ML-HSE06 hybrid DFT gives the Os$_{2}$RbCs$_{3}$O$_{8}$(0001) surface (#164) (from the bulk band edges) an IP of 3.96 eV.
ML-r2SCAN meta-GGA predicts that the (310) surface plane of Sm$_{2}$Ti$_{2}$O$_{7}$ (samarium dititanate) (#227) (from the bulk band edges) (remark: 4f levels left out) has an IP of 6.34 eV.
ML-r2SCAN+U predicts that the Cr$_{2}$Ba$_{2}$RbF$_{11}$(001) surface (#139) (from the bulk band edges) has an IP of 5.95 eV.
ML-r2SCAN meta-GGA predicts that the (010) surface of Fr3GaO3 (P21/c) (from the bulk band edges) has an IP of 2.78 eV.
ML-HSE06 hybrid DFT predicts that the Sn$_{3}$In$_{2}$S$_{7}$(100) surface (#11) (from the bulk band edges) has an IP of 5.69 eV.
ML-r2SCAN meta-GGA gives the LiK$_{3}$AsPO$_{7}$(20-1) surface (#4) (from the bulk band edges) an IP of 5.28 eV.
ML-r2SCAN meta-GGA predicts that the (10-2) surface of Sr5C2O8F2 (P21/c) (from the bulk band edges) has an IP of 5.15 eV.
ML-r2SCAN+rVV10 predicts that the C$_{16}$H$_{38}$N$_{4}$O$_{4}$(-211) surface (#2) (from the bulk band edges) has an IP of 5.73 eV.
ML-HSE06 hybrid DFT predicts that the ReFrO$_{4}$(011) surface (#62) (from the bulk band edges) has an IP of 7.99 eV.
ML-r2SCAN meta-GGA predicts that the Aurivillius-phase calcium bismuth titanate(010) surface (#36) (from the bulk band edges) has an IP of 6.68 eV.
ML-HSE06 hybrid DFT predicts that the AlMgKF$_{6}$(1-10) surface (#1) (from the bulk band edges) has an IP of 10.51 eV.
ML-HSE06 hybrid DFT gives the (100) surface plane of Cs$_{2}$BeF$_{4}$ (cesium tetrafluoroberyllate) (#62) (from the bulk band edges) an IP of 8.22 eV.